None of the values below was calculated or measured; each is a machine-learned estimate of what the named method would yield. Some random noise has been added.

Estimated attachment energy (one extra neutral interstitial joining a neutral cluster, positive if bound) for a vacancy decorated with three N on adjacent substitutional sites in silicon-I after capturing one B atom in an interstitial position (ML-estimated HSE06): 2.7 eV.
Note that the ML-estimated HSE06 binding energy (positive if they attract) (between neutral defects) for the Ru-Pd pair (Ru_Ge–Pd_Ge) in diamond-cubic germanium is 0.20 eV.
Our ML-estimated HSE06 estimate of the interstitial trapping energy for the complex formed when Hf at an interstitial site joins the dopant-decorated vacancy In3V in silicon-I (remark: all defects neutral) is about 1.9 eV.
With ML-estimated HSE06, the binding energy (> 0 is attractive) for neutral defects for Cr_{Si}–Re_{Si} in diamond cubic Si is 1.89 eV.
Note on a substitutional vanadium dopant complexed with a substitutional Ag dopant in Ge (germanium): binding energy (positive if they attract) (between neutral defects) with ML-estimated HSE06 is 0.5 eV.
Turning to a zirconium-on-germanium substitution next to a palladium-on-germanium substitution (Zr_Ge–Pd_Ge) in zinc-blende Si0.5Ge0.5 (long-range-ordered alloy), the ML-estimated HSE06 binding energy (positive if they attract) (between neutral defects) amounts to 0.98 eV.
For the vacancy-centred CInV cluster in diamond cubic Si (Fd-3m), the ML-estimated HSE06 total complex binding energy (summed formation energies of the neutral constituents minus that of the neutral cluster) is about 2.8 eV.
With the ML-estimated HSE06 functional, the binding energy of the complex (neutral defects, positive if bound) for Ba on Ge's site next to interstitial Cl in diamond-cubic Ge (Fd-3m) works out to 2.0 eV.
The binding energy (positive if they attract) (between neutral defects) obtained with ML-estimated HSE06 for a pair made of an In substitutional and a Ga substitutional in Si is -0.09 eV.
For interstitial Fe attached to a dopant-vacancy complex of composition Si3V in diamond-cubic Ge (Fd-3m) (remark: all defects neutral), the binding energy of the added interstitial at the ML-estimated HSE06 level of theory is 4.4 eV.
We report the ML-estimated HSE06 sequential binding energy (energy with which the preformed neutral cluster holds one further neutral interstitial) for an extra Al atom between lattice sites attached to a monovacancy with three Mg substituted in its first shell in diamond cubic Si (Fd-3m) as 3.14 eV.
